# Estimates from a network trained on simulations for known or invented materials

Crystal  Space group  System  Method  Remark  Result
titanium aluminide (110) [P4/mmm]/gold(III) oxide (110) [Fdd2]  -  -  ML-r2SCAN+rVV10  -  potential step due to the interface dipole -1.72 eV
ZrVSi in contact with silicon(110), with As segregated at the interface  -  -  ML-r2SCAN with HSE06 band edges  this method failed a lab check  Schottky barrier height for holes 0.79 eV
Ti6MgIn2  P-62m  -  ML-r2SCAN  -  lowest plasmon excitation energy 14.4 eV
Cr12Si3Se16S8  P-1  -  ML-r2SCAN  -  tensile modulus 78 GPa
CuInSnSe4  I-4  interstitial boron  ML-r2SCAN, against HSE06's band edges  -  distance of the deepest charge transition level from the closer band edge 0.463 eV
CrRhTaO6  P42nm  -  ML-r2SCAN+U  -  spin polarization of the density of states at the Fermi level 99 %
Hg2Zn3O5  P21  -  ML-r2SCAN with spin–orbit coupling  -  magnitude of the conduction-band spin splitting 0.1 meV
InGaN2  Pmc21  interstitial hydrogen  ML-DD-RSH-CAM  further charges may be stable  Ec − ε(+/0) 0.00 eV
K2LiAgS2  Ibam  -  ML-r2SCAN with spin–orbit coupling  -  valence-band spin-splitting constant 0.0000 eV Å
La2Pt2In  Cmmm  -  ML-r2SCAN  -  −ε1/ε2 at 633 nm 0.09
K3Al2AcSe6  C2/m  -  ML-r2SCAN with spin–orbit coupling  -  magnitude of the conduction-band spin splitting 0.0 meV
Fd-3m LaPt2(111) on Pnma LaGaO3(001), fit 2  -  -  ML-r2SCAN+rVV10  -  potential step due to the interface dipole -0.46 eV